Estimates, from a fitted model

compound | ML-estimated thermal conductivity k [W m⁻¹ K⁻¹]
KCsF$_{2}$ 1.23
Sr$_{0.1}$Sc$_{2}$Cd$_{0.9}$Se$_{4}$ 2.27
Sm$_{3}$Tm$_{2}$Ga$_{13}$Pd$_{2}$Rh$_{3}$ 14.0
Ce2SeO2 3.55
Na$_{2}$MnO$_{2}$ 3.63
Al$_{2}$O$_{2}$(SeO$_{3}$) 4.34
NdSbS$_{2}$O 1.76
Se$_{0.1}$S$_{0.9}$ 1.69
FeNbP (Pnma) 11.5
ErSr4B3O10 1.56
Ba$_{3}$V$_{2}$Se$_{8}$ 0.55
Li$_{2}$Cr$_{3}$O$_{10}$ 3.23
BaCd$_{0.44}$Mg$_{1.56}$As$_{2}$ 2.33
Dy$_{0.1}$Tb$_{1.9}$Si$_{2}$O$_{7}$ 3.12
Ca0.6Sr0.4SnO3 2.96
Ga$_{0.9}$Fe$_{0.1}$AlTe$_{3}$ 1.38
RbGeSO$_{3}$F$_{3}$ 1.49
ZrCuSb 14.4
Tl$_{9}$AlTe$_{6}$ 0.356
Zn8GeSn3 26.8
CuCo$_{1.3}$Sn$_{0.7}$S$_{4}$ 2.29
Ho1.97Ni0.03O3 7.5
Mo$_{0.2}$W$_{0.8}$S$_{2}$ 82
ZrSe$_{5}$ (Cmcm) 2.80